Machine-learning estimates, not calculations

Pd (110) [Fm-3m]/BeTe (111)B [F-43m] junction by surrogate r²SCAN+rVV10 (remark: this method failed a lab check: work of separation) -> W_sep 2.12 J m⁻²
P63/mmc PtSn(10-10) on P6/mmm YGa2(0001) by surrogate r²SCAN+rVV10 -> W_sep 2.53 J m⁻²
Ti3Al (0001) [P6_3/mmc]/LaPt2 (111) [Fd-3m] junction by surrogate r²SCAN+rVV10 -> W_sep 3.5 J m⁻²
Fm-3m Ca(110) on P63/mmc Ti2GaN(0001) by surrogate r²SCAN+rVV10 -> W_sep 2.09 J m⁻²
P63/mmc Sr(10-11) on Pnma Ni3B(010) by surrogate r²SCAN+rVV10 -> W_sep 2.69 J m⁻²
Fm-3m LaSb(100) on Fm-3m CeO2(111) by surrogate r²SCAN+rVV10 (remark: this method failed a lab check: work of separation) -> W_sep 1.09 J m⁻²
Re(0001) on SrVO3(110) (cubic perovskite structure) by surrogate r²SCAN+rVV10 (remark: this method has passed no lab check, and failed one on pairs that react) -> W_sep 1.63 J m⁻²
NiSb (10-11) [P6_3/mmc]/ScS (100) [Fm-3m] junction by surrogate r²SCAN+rVV10 -> W_sep 1.85 J m⁻²